K₃YSi₂O₇ (P6₃/mmc) by ML-HSE06 => electronic dielectric constant 2.54
Zr6Ta3Zn5Ga10Fe12 (Immm) by ML-r²SCAN => Drude plasma frequency 1.78 eV
Mg4In3Al3Sb2N12 (P1) by ML-r2SCAN+rVV10 => incompressibility 151 GPa
β-Al₀.₅In₀.₂₅Ga₁.₂₅O₃/β-Al₁.₂₅In₀.₅Ga₀.₂₅O₃ on a (2̄01) β-Al₀.₇₅Ga₁.₂₅O₃ substrate by an ML model of a dielectric-dependent hybrid with spin–orbit coupling (remark: this method failed a lab check) => valence band offset (β-Al₀.₅In₀.₂₅Ga₁.₂₅O₃ relative to β-Al₁.₂₅In₀.₅Ga₀.₂₅O₃) 0.04 eV
NaVSe3 (Cm) by ML-HSE06 => static relative permittivity 19.8
amorphous Ga₀.₈₅Ca₀.₁Te₀.₀₅ by ML-r2SCAN+rVV10 (remark: a learned potential made the glass) => Young's modulus E 61 GPa
In₀.₁₈₇₅Al₀.₈₁₂₅P/Al₀.₉₃₇₅Ga₀.₀₆₂₅P on a (001) AlAs₀.₈₁₂₅P₀.₁₈₇₅ substrate by ML-HSE06 with spin–orbit coupling (remark: this method failed a lab check) => conduction band offset (Al₀.₉₃₇₅Ga₀.₀₆₂₅P relative to In₀.₁₈₇₅Al₀.₈₁₂₅P) -0.15 eV
ScGa7N8 (Cm), interstitial Au by an ML model of the study of a defect (r2SCAN, against HSE06's band edges, with one trapped carrier's self-interaction removed) (remark: further charges may be stable) => formation energy of the defect with the Fermi level at mid-gap, under growth conditions that favour it 5.86 eV
Sr₂AlSiP (P2₁/m), Si-on-P antisite defect by ML-r2SCAN+rVV10 with HSE06 band edges (remark: further charges may be stable) => E(-/0) - E_VBM 0.47 eV
amorphous SiO₂/HfO₂ interface modified by an oxide layer of 75 at.% Na and 25 at.% Sc on a cation basis by ML-r²SCAN (remark: a learned potential made the glass; this method failed a lab check; the HfO2 is largely crystalline) => shift in threshold voltage -1.308 V
Pt₅₀SnBi intermetallic (R3̄), pair of Pt_Sn and Sn_Pt antisite defects, charge: 0 by ML-r²SCAN => ΔE for site exchange of a nearby atom pair 0.08 eV
SrSe (strontium selenide) (Fm3̄m), (210) surface plane, from the bulk band edges by ML-r2SCAN+rVV10 => ionization energy 4.82 eV